Values estimated by a neural network for materials that may not exist (not first-principles results).

formula, symmetry, theory, phonon-limited resistivity at 300 K [μΩ cm]
Hf2MoC3, P-3m1, ML-DFT (r2SCAN), 63
Pt5TiAg, P-1, ML-DFT (r2SCAN), 24.2
EuAgSn, P63mc, ML-DFT (r2SCAN), 34.4
ordered Si0.75Sn0.25, Pm-3n, ML-PBEsol + SOC, 32.9
TmSc7Zn4Si8, P4/mbm, ML-DFT (r2SCAN), 47
Ta4B9Pd2, P2/c, ML-DFT (r2SCAN), 36.7
EuNiN, P21, ML-DFT (r2SCAN), 47
ZnIn2Pd2Pt4, P2221, ML-DFT (r2SCAN), 11.9
Tm5In15As12, P4/nmm, ML-DFT (PBEsol), 65
Ta2AlC, P63/mmc, ML-DFT (r2SCAN), 14.3
Sc3Ni2Si3, Cmcm, ML-DFT (r2SCAN), 38.2
Ta3Fe2GaC, Fd-3m, ML-DFT (r2SCAN), 121
VPd2Ge, Cmcm, ML-DFT (r2SCAN), 79
Li2FeNi40Ge32, Pmma, ML-DFT (PBEsol), 45.8
Sc2NbCo3PdW3, Cm, ML-DFT (r2SCAN), 69
V6MoS14, P63/m, ML-DFT (PBEsol), 129
Ga2MoIrC, P-43m, ML-DFT (PBEsol), 33.5
YRuSi2, Pnma, ML-DFT (r2SCAN), 63
ScCoGa4, I4/mmm, ML-DFT (r2SCAN), 23.6
La2Hf2V2Ge5, C2/m, ML-DFT (r2SCAN), 135
Hf2CuIr, P21/m, ML-DFT (r2SCAN), 39.0
Hf3OMg, R-3, ML-DFT (r2SCAN), 82
RhAuGa4, Imma, ML-DFT (r2SCAN), 22.6
ScAg, Pmn21, ML-DFT (r2SCAN), 43.5
CaYMg30O32, P4/mmm, ML-DFT (r2SCAN), 22.8
In4Cu2Ag2Pt2Au5, R3m, ML-DFT (r2SCAN), 10.1
BiCu6S6, Cm, ML-DFT (r2SCAN), 72
CaY3Pd6Pt2, Pmmm, ML-DFT (r2SCAN), 12.7
Ir6Sn5Bi, P-6, ML-DFT (r2SCAN), 13.4
LiCa3Pb2, Pn-3m, ML-DFT (PBEsol), 84
LaCo3, Pm-3m, ML-DFT (r2SCAN), 55
VB2, I41/amd, ML-PBEsol + SOC, 10.3